Estimates for ideal, clean interfaces

| formula | method | W_sep [J/m²] |
|---|---|---|
| NiSb2(010) with a LiPb(10-11) overlayer | ML-r²SCAN+rVV10 | 1.2 |
| P4/mmm MnPt(110) on Cmcm TaB(111) | ML-r²SCAN+rVV10 | 3.98 |